Rough figures, taken from calculations and perturbed at random

approximate HSE06 predicts that S on O's site next to Ti on Hf's site in monoclinic HfO2 has a binding energy (positive if they attract) (S_O(0) + Ti_Hf(0) → S_O–Ti_Hf(0)) of 0.73 eV.